Machine-learning estimates, not calculations

Compound & Space group & System & Theory & Remark & Result \\
\hline
monoclinic gallium oxide & - & pair made of Sc replacing Ga and Ge replacing Ga (ScGa–GeGa) & ML-predicted HSE06 & - & pair binding energy ((Ge$_{\mathrm{Ga}}$-Sc$_{\mathrm{Ga}}$)$^{+}$ formed from Ge$_{\mathrm{Ga}}^{+}$ + Sc$_{\mathrm{Ga}}^{0}$, > 0 is attractive) 0.04 eV \\
tetragonal strontium titanate & - & pair made of Ge replacing Sr and Be replacing Sr (GeSr–BeSr) & ML-HSE06 & shallow levels aren't counted & (2−/0) level relative to the valence band maximum 3.35 eV \\
h-boron nitride & - & pair made of Ga replacing B and Cd replacing B (GaB–CdB) & estimated HSE06 & - & pair binding energy ((Cd$_{\mathrm{B}}$-Ga$_{\mathrm{B}}$)$^{0}$ formed from Cd$_{\mathrm{B}}^{0}$ + Ga$_{\mathrm{B}}^{0}$, > 0 is attractive) 0.27 eV \\
cubic Sc2O3 & Ia-3 & Cl on O's site next to N on O's site & ML-predicted HSE06 & - & pair binding energy ((Cl$_{\mathrm{O}}$-N$_{\mathrm{O}}$)$^{-}$ formed from Cl$_{\mathrm{O}}^{0}$ + N$_{\mathrm{O}}^{-}$, > 0 is attractive) 0.15 eV \\
zinc blende ZnSe & - & pair made of a Mn interstitial defect and Re replacing Zn (Mn$_{\mathrm{i}}$–Re$_{\mathrm{Zn}}$) & ML-HSE06 & - & pair binding energy (Fermi energy at the valence band edge, > 0 is attractive) -0.9 eV \\
HZO & Pc & pair made of Cd replacing Hf and As replacing Zr (CdHf–AsZr), an ordered alloy & ML-estimated HSE06 & shallow levels aren't counted & (−/0) level relative to the valence band maximum 1.03 eV \\
wurtzite ZnO & P63mc & C on Zn's site next to Ge on Zn's site & ML-HSE06 & shallow levels aren't counted & (0/+) level relative to the valence band maximum 2.52 eV \\
hexagonal lanthanum oxide & P$\bar{3}$m1 & pair made of C replacing O and C replacing O (CO–CO) & estimated HSE06 & - & pair binding energy ((C$_{\mathrm{O}}$-C$_{\mathrm{O}}$)$^{2+}$ formed from C$_{\mathrm{O}}^{0}$ + C$_{\mathrm{O}}^{2+}$, > 0 is attractive) 4.51 eV \\
2H-WSe2 & P63/mmc & interstitial C next to interstitial H & ML-estimated HSE06 & - & pair binding energy ((C$_{\mathrm{i}}$-H$_{\mathrm{i}}$)$^{-}$ formed from C$_{\mathrm{i}}^{-}$ + H$_{\mathrm{i}}^{0}$, > 0 is attractive) 2.04 eV \\
aluminum arsenide & F$\bar{4}$3m & V$_{\mathrm{Al}}$-mediated W$_{\mathrm{Al}}$ diffusion, zinc-blende, neutral & ML-estimated r2SCAN & - & migration barrier 2.15 eV \\
carbon & Fd$\bar{3}$m & pair made of a Cu interstitial defect and substitutional S (Cu$_{\mathrm{i}}$–S$_{\mathrm{C}}$) & ML-estimated HSE06 & shallow levels aren't counted & (0/+) level relative to the valence band maximum 3.61 eV \\
tungsten & Im$\bar{3}$m & V$_{\mathrm{W}}$-mediated La$_{\mathrm{W}}$ diffusion, bcc & ML-estimated r2SCAN & - & migration barrier 2.27 eV \\